# Properties predicted by machine learning (not calculations)

When a TiAl (101)/Y2SiO5 (001) stack is calculated with ML-r²SCAN+rVV10 with HSE06 band edges, the Ec − EF at the interface is 2.40 eV.
When the (01-12) surface of Ca3Pd7B2 in R-3m is calculated with ML-DFT (r2SCAN), the E_ads of CO (r2SCAN) is -1.72 eV.
We ran ML-r²SCAN+rVV10 on amorphous Al–C (87 at.% Al and 13 at.% C, ρ = 2.130 g/cm³) (remark: a learned potential made the glass) and found that its Young modulus is 103 GPa.
We ran an ML model of the study of a defect (r²SCAN, against HSE06's band edges) on a substitutional Ga impurity at the Si site in SiC in P63mc, #186 (remark: further charges may be stable) and found that its E_form (mid-gap Fermi level, growth conditions favoring the defect) is 1.18 eV.
When AlSb/In0.4375Ga0.5625Sb on InP(001) is calculated with ML-HSE06 with spin–orbit coupling (remark: this method failed a lab check), the valence band step from In0.4375Ga0.5625Sb to AlSb is -0.60 eV.
We ran ML-r²SCAN+rVV10 on amorphous Si0.217B0.188C0.594:H (31 at.% H, ρ = 2.723 g/cm³) (remark: a learned potential made the glass) and found that its ΔEf is 0.21 eV atom⁻¹.
We ran ML-DFT (r2SCAN) on crystalline HfTiC2 on amorphous Al2O3 with 2 O/nm² between them (remark: a learned potential made the glass) and found that its unrelaxed work of separation is 3.46 J m-2.
We ran ML-r²SCAN+rVV10 on amorphous Ta77Sc23 oxide (remark: a learned potential made the glass) and found that its mass per unit volume is 7.09 g/cc.
When amorphous AlScMgOx (Al:Sc:Mg = 70:20:10) is calculated with ML-hybrid DFT (HSE06) (remark: a learned potential made the glass), the estimated energy gap including band tails is 5.25 eV.
When GaF3 (10-14) on a CaO2H2 (0001) substrate is calculated with ML-r²SCAN+rVV10 with HSE06 band edges, the valence band step from CaO2H2 to GaF3 is -4.98 eV.
When the Au3In/GaAs (110) contact is calculated with ML-r²SCAN with HSE06 band edges (remark: this method failed a lab check), the Ec − EF at the interface is 0.87 eV.
When a neutral S vacancy in Tb4SnS3 in I4/mmm, #139 (sulfur chemical potential at its upper limit) is calculated with ML-r²SCAN+rVV10, the formation enthalpy is 4.96 eV.
When the Si0.8Ca0.2O1.8/GaN interface is calculated with ML-r²SCAN with hybrid band edges (remark: a learned potential made the glass; this method failed a lab check), the conduction band step from GaN to Si0.8Ca0.2O1.8 is 3.57 eV.
We ran an ML model of a dielectric-dependent hybrid with spin–orbit coupling on the β-Al1.25Ga0.75O3/β-In0.5Ga1.5O3 interface, coherently strained to (−201)-oriented β-Ga2O3 (remark: this method failed a lab check) and found that its conduction band step from β-Al1.25Ga0.75O3 to β-In0.5Ga1.5O3 is -1.24 eV.
We ran ML-r²SCAN+rVV10 on tetragonal GeO2 (110) on LiF (100) (remark: this method failed a lab check) and found that its W_sep is 0.52 J m-2.
When Bi4O7 (010) on a rhombohedral LaAlO3 (01-12) substrate is calculated with ML-r²SCAN+rVV10 with HSE06 band edges, the valence band step from LaAlO3 to Bi4O7 is 0.26 eV.
When YV5O7F10 in R-3c is calculated with ML-hybrid DFT (HSE06), the estimated energy gap is 3.09 eV.
We ran ML-r²SCAN+rVV10 on amorphous silicon zirconium germanium oxide (Si0.55Zr0.32Ge0.13O2) (remark: a learned potential made the glass) and found that its mass per unit volume is 3.33 g/cc.
When CaV3Cr2O12 in C2, #5 is calculated with ML-r²SCAN+rVV10, the formation energy per atom is -2.54 eV atom⁻¹.
When a neutral N vacancy in Ba3Ti4W2N12 in P21/m (N-rich) is calculated with ML-DFT (r2SCAN), the formation enthalpy is 0.01 eV.
We ran ML-RPBE on the (20-23) surface of Fe2GaN in P63/mmc and found that its E_ads of CO (RPBE) is -1.27 eV.
When a Zr3Mg gate on Al2O3 is calculated with ML-DFT (r2SCAN) (remark: a learned potential made the glass), the unrelaxed work of separation is 2.35 J m-2.
When the (110) face of Mg2Ni6C in P4/mmm, #123 is calculated with ML-DFT (r2SCAN), the γ_surf is 2.05 J m-2.
We ran ML-HSE06 with spin–orbit coupling on the AlAs0.5Sb0.5/In0.125Al0.875As0.125Sb0.875 interface, coherently strained to (110)-oriented Ge (remark: this method failed a lab check) and found that its valence band step from In0.125Al0.875As0.125Sb0.875 to AlAs0.5Sb0.5 is -0.54 eV.